* AcYO₂(O₂) (No. 11): ML-r²SCAN0 high-frequency dielectric constant 3.38
* InCuVS3 (P-1): ML-DFT (r2SCAN) r2SCAN-calculated ε_inf 13.7
* magnesium tantalum oxide (MgTaO₃) (No. 55): ML-hybrid DFT (HSE06) high-frequency dielectric constant 5.14
* KCa₃Li₄(O₂)₄ (No. 4): ML-DFT (r2SCAN) r2SCAN-calculated ε_inf 3.16
* SrFeF5 (P4/mmm): ML-HSE06, on the structure from r²SCAN+U high-frequency dielectric constant 2.21
* STO (SrTiO₃) (No. 62): ML-DFT (r2SCAN) high-frequency dielectric constant 5.56
* RbNaCdRuC₃O₉ (No. 4): ML-hybrid DFT (HSE06) high-frequency dielectric constant 2.80
* Li5Mn4W3O15 (Ccce): ML-hybrid DFT (HSE06) high-frequency dielectric constant 3.95
* Au2In2SiS6 (Cc): ML-DFT (r2SCAN) high-frequency dielectric constant 6.28
* magnesium tin oxide (Mg₃Sn₂O₇) (No. 63): ML-hybrid DFT (HSE06) high-frequency dielectric constant 3.51
* lithium zinc gold fluoride (Li₃Zn₂Au₃F₁₆) (No. 15): ML-DFT (r2SCAN) high-frequency dielectric constant 2.62
* CaMg(AsO4)F (C2/c): ML-DFT (r2SCAN) high-frequency dielectric constant 2.82
* C11H12O7S (P21/m): ML-DFT (r2SCAN) high-frequency dielectric constant 2.68
* magnesium nickel sulfide (MgNi₃S₄) (No. 166): ML-HSEsol high-frequency dielectric constant 9.6
* lithium barium selenide (Li₂BaSe₂) (No. 139): ML-hybrid DFT (HSE06) high-frequency dielectric constant 4.94
* Mg₂Si₃Hg₆TeSe₁₃ (No. 2): ML-DFT (r2SCAN) r2SCAN-calculated ε_inf 7.51